Machine-learning estimates, not calculations

## C2/m Hf2Te(100) on P63/mmc Mg(10-11)
ML-predicted r2SCAN+rVV10 results
work of separation: 1.49 J/m2